| Crystal | Symmetry | Case | Theory | Result |
|---|---|---|---|---|
| Dy2ZnTiO6 (dysprosium zinc titanium oxide) | P2_1/c | (111) slab | an ML model of the study of adsorption in HSE06 (starting from r2SCAN's structures) | OH adsorption energy (HSE06) 1.1 eV |
| In15SnO24 (indium tin oxide) | R-3 | (0001) slab | an ML model of the study of adsorption in HSE06 (starting from r2SCAN's structures) | HCOO adsorption energy (HSE06) -1.1 eV |